Estimates, from a fitted model

ML-estimated formation energy [eV/at.]
cubic Ni2TiGe (space group Fm-3m), -0.57
MnAl20V2, -0.15
tetragonal YBrO (space group P4/nmm), -3.31
AlF4, -3.28
cubic HoGa13 (space group Fm-3c), -0.20
CsTe2I3Cl6, -0.79
HoIn2H19C7, -0.11
NiH2C, 0.02